Q: What does ML-r2SCAN with HSE06's shift give for amorphous Ti64Ge36 oxide (remark: a learned potential made the glass; this method failed a lab check)?
A: The predicted optical gap E_opt from Tauc extrapolation is 4.3 eV.

Q: What does ML-r2SCAN with HSE06's shift give for amorphous Si50Al37Ca13 oxynitride with 32% N (remark: a learned potential made the glass; this method failed a lab check)?
A: The predicted optical gap E_opt from Tauc extrapolation is 5.3 eV.

Task: estimate the ML-r2SCAN with HSE06's shift result for amorphous Hf57La36B7 oxynitride with 15% N (remark: a learned potential made the glass; this method failed a lab check).
Answer: predicted optical gap E_opt from Tauc extrapolation 4.1 eV

Q: What does ML-r2SCAN with HSE06's shift give for Ti-Al-Ba-O-N glass (cation ratio Ti:Al:Ba = 57:33:10, N/(N+O) = 0.43) (remark: a learned potential made the glass; this method failed a lab check)?
A: The predicted optical gap E_opt from Tauc extrapolation is 3.3 eV.

Task: estimate the ML-r2SCAN with HSE06's shift result for Mg-Ga-Al-O-N glass (cation ratio Mg:Ga:Al = 46:46:8, N/(N+O) = 0.32) (remark: a learned potential made the glass; this method failed a lab check).
Answer: predicted optical gap E_opt from Tauc extrapolation 3.0 eV

Task: estimate the ML-r2SCAN with HSE06's shift result for SnGaZnOx glass (Sn:Ga:Zn = 59:31:10) (remark: a learned potential made the glass; this method failed a lab check).
Answer: predicted optical gap E_opt from Tauc extrapolation 2.4 eV

Task: estimate the ML-r2SCAN with HSE06's shift result for Sn–Ge–Te–Se glass (18 at.% Sn, 16 at.% Ge, 60 at.% Te and 6 at.% Se) (remark: a learned potential made the glass; this method failed a lab check).
Answer: predicted optical gap E_opt from Tauc extrapolation 0.4 eV

Task: estimate the ML-r2SCAN with HSE06's shift result for amorphous Hf57La38Si5 oxide (remark: a learned potential made the glass; this method failed a lab check).
Answer: predicted optical gap E_opt from Tauc extrapolation 5.5 eV